{"compound": "C7H8O2Se", "space_group": "P21/c", "system": "neutral O vacancy, O-rich", "method": "ML-r2SCAN+rVV10", "total moment difference (final − initial) [Bohr magnetons]": 0.00}
{"compound": "monoclinic Li5BiO5", "space_group": "C2/m", "system": "neutral V_O defect, at the O-rich extreme", "method": "ML-r²SCAN", "total moment difference (final − initial) [Bohr magnetons]": 0.00}